A fitted model's guesses for real and hypothetical materials (not first-principles results).

[ML-r²SCAN] ZnSnO3 (R3c), Sn–Zn exchange defect, charge: 0: defect formation energy E_form of a closely spaced antisite pair = 0.35 eV
[ML-r2SCAN+rVV10] amorphous Ta0.72Si0.28O1.383N0.651 (remark: a learned potential made the glass): formation energy per atom = -2.36 eV/atom
[ML-r2SCAN+rVV10] amorphous Ge35As33Se13S19 (remark: a learned potential made the glass): Young's modulus of elasticity = 34.4 GPa
[ML-r²SCAN] KSc2Si3O10 (P2_1/m): hole mass = 7.0 m_e
[ML-r²SCAN] CsYPo2 (R-3m), temperature: 300: average lattice thermal conductivity κ_L at 300 K without isotope scattering (Boltzmann transport equation, r2SCAN) = 1.77 W m-1 K-1
[ML-r2SCAN+rVV10] monolayer WSSe (Se side down) on TaC(100): unrelaxed work of separation W_sep = 0.54 J m⁻²
[ML-r2SCAN+rVV10 with HSE06 band edges] cubic GaSb(100) with an orthorhombic Ta3S2(010) overlayer (remark: this method failed a lab check): n-type Schottky barrier height = 0.77 eV
[ML-HSE] Mg2As2S6 (R-3), Cl on S's site (remark: further charges may be stable): donor level (+/0) above E_v = 1.47 eV
[ML-r²SCAN] La2PdRh (P2_1/m): ΔH_f = -0.81 eV/atom
[ML-r2SCAN+rVV10 with HSE06 band edges] hexagonal CaIn2P2(0001)/cubic CsPbF3(110) heterostructure, fit 2: valence band offset (CaIn2P2 relative to CsPbF3) = 1.36 eV
[ML-r²SCAN] La2Pd4Ga3Sn (P4mm), neutral point defect V(La), La-rich growth conditions: ΔE_f = 4.13 eV
[ML-r²SCAN] CrMn2N (P2_1/m): ΔH_f = -0.36 eV/atom